{"compound": "Hf3Ir2Cu", "space_group": "P4/mmm, tetragonal", "method": "ML-DFT (r2SCAN)", "average volume per atom [Å³/atom]": 17}
{"compound": "Li2ZrBr6", "space_group": "R-3, rhombohedral", "method": "ML-r²SCAN+rVV10", "average volume per atom [Å³/atom]": 26}
{"compound": "Cs4NaLiSb2", "space_group": "P-6m2, hexagonal", "method": "ML-r²SCAN+rVV10", "average volume per atom [Å³/atom]": 44}
{"compound": "Sm2Os", "space_group": "P21/m, monoclinic", "method": "ML-r²SCAN+rVV10", "average volume per atom [Å³/atom]": 26}